# Surrogate-model predictions (not first-principles results)

Formula & Method & Remark & n-type Schottky barrier [eV] \\
\hline
interface between ScZn and BP(110) & ML-r²SCAN with HSE06 band edges & this method failed a lab check & 1.23 \\
interface between VAu2 and ZnO(0001) & ML-r²SCAN with HSE06 band edges & this method failed a lab check & -0.59 \\
interface between Ti3SiC2 and InAlAs2(001) & ML-r²SCAN with HSE06 band edges & this method failed a lab check & 0.42 \\
interface between Mo5Si3 and InAlP2(110) & ML-r²SCAN with HSE06 band edges & this method failed a lab check & 0.97 \\
YZn12 on F-terminated diamond(111) & ML-r²SCAN with HSE06 band edges & this method failed a lab check & 0.53 \\
interface between CaGe and β-Ga2O3(-201) & ML-r²SCAN with HSE06 band edges & this method failed a lab check & -0.28 \\
interface between AuAl2 and α-Ga2O3(0001) & ML-r²SCAN with HSE06 band edges & this method failed a lab check & 0.06 \\
interface between YGa6 and InGaAs2(001) & ML-r²SCAN with HSE06 band edges & this method failed a lab check & -0.29 \\
interface between Mg2Y and diamond(001) & ML-r²SCAN with HSE06 band edges & this method failed a lab check & 4.34 \\
interface between TiGe2 and α-Ga2O3(11-20) & ML-r²SCAN with HSE06 band edges & this method failed a lab check & 0.56 \\
interface between NbPtSi and GaN(10-10) & ML-r²SCAN with HSE06 band edges & this method failed a lab check & 0.89 \\
interface between ScIr and ZnS(110) & ML-r²SCAN with HSE06 band edges & this method failed a lab check & 1.06 \\
interface between TaNi3 and GaP(001) & ML-r²SCAN with HSE06 band edges & this method failed a lab check & 1.20 \\
interface between SrGe and c-BN(001) & ML-r²SCAN with HSE06 band edges & this method failed a lab check & 2.78 \\
interface between VNi3 and H-terminated diamond(111) & ML-r²SCAN with HSE06 band edges & this method failed a lab check & 4.59 \\
interface between PdSb and InP(001) & ML-r²SCAN with HSE06 band edges & this method failed a lab check & 0.43 \\
interface between GdSi2 and InGaP2(001) & ML-r²SCAN with HSE06 band edges & this method failed a lab check; 4f levels left out & 0.73 \\
interface between WB2 and 3C-SiC(001) & ML-r²SCAN with HSE06 band edges & this method failed a lab check & 0.58 \\
interface between La3In and BAs(001) & ML-r²SCAN with HSE06 band edges & this method failed a lab check & 1.10 \\
interface between ScRh3 and diamond(111) & ML-r²SCAN with HSE06 band edges & this method failed a lab check & 4.14 \\
VNi3 on GaN(000-1) & ML-r²SCAN with HSE06 band edges & this method failed a lab check & 1.00 \\
interface between InBi and β-Ga2O3(001) & ML-r²SCAN with HSE06 band edges & this method failed a lab check & 0.87 \\
interface between ScPt3 and c-BN(110) & ML-r²SCAN with HSE06 band edges & this method failed a lab check & 2.96 \\
interface between Ir2P and c-BN(001) & ML-r²SCAN with HSE06 band edges & this method failed a lab check & 3.34 \\
interface between Ti3Ir and GaN(10-10) & ML-r²SCAN with HSE06 band edges & this method failed a lab check & 0.69 \\
interface between Zr2Ga and GaN(10-10) & ML-r²SCAN with HSE06 band edges & this method failed a lab check & 0.73 \\
interface between TaRh3 and SiGe(001) & ML-r²SCAN with HSE06 band edges & this method failed a lab check & 0.73 \\
interface between ErZn12 and AlN(0001) & ML-r²SCAN with HSE06 band edges & this method failed a lab check; 4f levels left out & 2.46 \\
TaRh3 on ZnO(000-1) & ML-r²SCAN with HSE06 band edges & this method failed a lab check & 0.10 \\
interface between La2Ni3 and 6H-SiC(000-1) & ML-r²SCAN with HSE06 band edges & this method failed a lab check & 1.29 \\
interface between ZrIr2 and α-Ga2O3(0001) & ML-r²SCAN with HSE06 band edges & this method failed a lab check & 0.33 \\
interface between WN and GaAs(110) & ML-r²SCAN with HSE06 band edges & this method failed a lab check & 0.47 \\